Lu₃ScS₆ (R3) / ML-r2SCAN meta-GGA (remark: without LO-TO splitting) / highest Γ-point phonon frequency 337 1/cm
Na₂ZnNiAu₂ (P1) / ML-r2SCAN meta-GGA (remark: without LO-TO splitting) / highest Γ-point phonon frequency 251 1/cm
Li₆Ta₃Bi₅P₄O₃₁ (Pc) / ML-r2SCAN meta-GGA (remark: without LO-TO splitting) / highest Γ-point phonon frequency 1139 1/cm
marcasite-type NiSb₂ / ML-r2SCAN meta-GGA (remark: without LO-TO splitting) / highest Γ-point phonon frequency 234 1/cm
LaScCo₂Te₂O₁₂ (P1̄) / ML-r2SCAN+U (remark: without LO-TO splitting) / highest Γ-point phonon frequency 747 1/cm
Sr₂SeO₄ (Pnma) / ML-r2SCANh (remark: without LO-TO splitting) / highest Γ-point phonon frequency 815 1/cm
BaSn(SO₄)₂ (C2/m) / ML-r2SCAN+U (remark: without LO-TO splitting) / highest Γ-point phonon frequency 1201 1/cm
KMnS₂ (I4̄2d) / ML-r2SCAN meta-GGA (remark: without LO-TO splitting) / highest Γ-point phonon frequency 353 1/cm
Mg2InSbN4 (Pmn21) / ML-r2SCAN meta-GGA (remark: without LO-TO splitting) / highest Γ-point phonon frequency 700 1/cm
Gd₂HoB₃O₉ (Pna2₁) / ML-r2SCAN+U (remark: without LO-TO splitting) / highest Γ-point phonon frequency 1427 1/cm
Re2MoSe4S2 (P3m1) / ML-r2SCAN+rVV10 (remark: without LO-TO splitting) / highest Γ-point phonon frequency 429 1/cm
WO₂Cl₂ (Cc) / ML-r2SCAN+rVV10 (remark: without LO-TO splitting) / highest Γ-point phonon frequency 969 1/cm
Sr2Bi2O7 (Imma) / ML-r2SCAN meta-GGA (remark: without LO-TO splitting) / highest Γ-point phonon frequency 675 1/cm
BiGaSb2S6 (P21/m) / ML-r2SCAN meta-GGA (remark: without LO-TO splitting) / highest Γ-point phonon frequency 379 1/cm
Sr6CaSn(BO3)6 (R-3) / ML-r2SCAN meta-GGA (remark: without LO-TO splitting) / highest Γ-point phonon frequency 1345 1/cm
Ca₂Tm₃As₃TeS (P1̄) / ML-r2SCAN meta-GGA (remark: without LO-TO splitting) / highest Γ-point phonon frequency 258 1/cm